Neither calculated nor measured, every value below is a machine-learned model's estimate of what the named method would find. Some random noise has been added.

The ML-estimated r²SCAN number for the relaxed separation energy per unit area of corundum-structured Al2O3 (11-20) coated with Nb (110), with 8.4e14 H atoms per square centimetre at the boundary (remark: not checked against measurements) is 1.42 J/m^2.
Result for Au (001)/SnO2 (100) with an amount of Cl equivalent to 0.27 ML between film and substrate (remark: not checked against measurements), ML-estimated r²SCAN level, film-substrate work of separation (including relaxation, with the impurity remaining on the surface where it is more stable): about 0.2 J/m^2.
For the TiAl (101)/Hf-ended SrHfO3 (010) interface with 6.5e14 C atoms per square centimetre (remark: this method failed a lab check: a work of adhesion's change between two substrates), the relaxed work of separation (cost per unit area of detaching the film, with the impurity on the more favourable face) expected from ML-estimated r²SCAN+rVV10 is 1.7 J/m^2.
ML-estimated r²SCAN+rVV10 predicts the interfacial work of separation for the interface between Re (0001) and La2SiO5 (-101) containing 11.0 atoms of Cl per square nanometre (remark: this method failed a lab check: a work of adhesion's change between two substrates) to be 0.45 J/m^2.
